Surrogate-model predictions

{"formula": "tetragonal LaOBr(001)/rhombohedral KPrTe2(10-14) stack", "xc": "estimated r2SCAN+rVV10", "separation work [J m-2]": 0.26}